- CuFeIn$_{4}$Se$_{8}$ [F$\bar{4}$3m]: ML-r2SCAN vibrational free energy (50 K) 24.4 meV/atom
- CaCo$_{2}$F$_{6}$ [P$\bar{3}$1m]: ML-r2SCAN+U vibrational free energy (50 K) 48.0 meV/atom
- SrMg$_{2}$P$_{2}$ [P$\bar{3}$m1]: ML-r2SCAN vibrational free energy (50 K) 40.6 meV/atom
- RbRhS$_{2}$ [R$\bar{3}$m]: ML-r2SCAN+rVV10 vibrational free energy (50 K) 37.5 meV/atom